Estimated by a model fitted to DFT

| crystal | method | remark | work of separation [J/m²] |
|---|---|---|---|
| R-3c GaF3(01-12) on Pbca HfO2(001) | ML-predicted r2SCAN+rVV10 | - | 1.03 |
| Fm-3m ScSe(100) on F-43m GaP(100) | ML-predicted r2SCAN+rVV10 | this method failed a lab check: work of separation | 1.24 |
| Fm-3m Pb(110) on C2/m TaTe2(20-1) | ML-predicted r2SCAN+rVV10 | - | 0.62 |
| P42/mnm MoO2(101) on Pm-3m ScAl3(111) | ML-predicted r2SCAN+rVV10 | - | 2.75 |
| P42/mnm NiF2(110) on Pn-3m SiC2N4(110) | ML-predicted r2SCAN+rVV10 | - | 0.57 |
| P6_3/mmc Tc(10-10) on Cmcm YSi(111) | ML-predicted r2SCAN+rVV10 | - | 3.37 |
| P6_3/mmc Er(10-10) on P2_1/m ZrTe3(001) | ML-predicted r2SCAN+rVV10 | - | 2.16 |
| P4/mmm MnIr(112) on P6_422 TaSi2(10-10) | ML-predicted r2SCAN+rVV10 | - | 4.48 |
| Pnma Ni3B(001) on P4/mmm CoPt(001) | ML-predicted r2SCAN+rVV10 | - | 4.73 |
| P6_3/mmc Nd(0001) on I-42d SiO2(101) | ML-predicted r2SCAN+rVV10 | this method failed a lab check: work of separation | 2.67 |
| Pm-3m YPt3(100) on Pm-3m BaZrO3(110) | ML-predicted r2SCAN+rVV10 | this method failed a lab check: work of separation | 1.45 |
| I4/mcm Hf2Si(211) on Im-3m V(110) | ML-predicted r2SCAN+rVV10 | - | 4.27 |
| Pm-3m K3AuO(110) on Pm-3m Sr3BiN(110) | ML-predicted r2SCAN+rVV10 | - | 1.41 |
| CuPd(110) in contact with tetragonal zirconia-structured HfO2(001) | ML-predicted r2SCAN+rVV10 | this method failed a lab check: a work of adhesion's change between two substrates | 1.21 |
| Pd(111) in contact with C-ended Ti3AlC(001) | ML-predicted r2SCAN+rVV10 | this method has passed no lab check, and failed one on pairs that react | 4.03 |
| Al3Sc(111) in contact with MoN(10−11) | ML-predicted r2SCAN+rVV10 | this method has passed no lab check, and failed one on pairs that react | 3.35 |
| Fm-3m Co2MnAl(100) on I4/mcm Zr2Si(001) | ML-predicted r2SCAN+rVV10 | - | 4.32 |
| Pbcn W2C(111) on R-3m PdCoO2(01-15) | ML-predicted r2SCAN+rVV10 | - | 3.99 |
| Im-3m V(110) on Cmce Ga(100) | ML-predicted r2SCAN+rVV10 | - | 3.51 |
| Pm-3m ScPd3(100) on Fm-3m LaS(100) | ML-predicted r2SCAN+rVV10 | - | 2.42 |
| P-3m1 Ni2In3(0001) on R-3m SnSb2Te4(0001) | ML-predicted r2SCAN+rVV10 | this method failed a lab check: work of separation | 0.83 |
| Cmcm NiB(010) on Fdd2 Sr3P4(100) | ML-predicted r2SCAN+rVV10 | this method failed a lab check: work of separation | 1.78 |
| I4/mmm ZrH2(101) on P-3m1 Ti2O(01-11) | ML-predicted r2SCAN+rVV10 | - | 2.26 |
| P-3m1 SnSe2(0001) on F-43m GaAs(111)A | ML-predicted r2SCAN+rVV10 | - | 0.82 |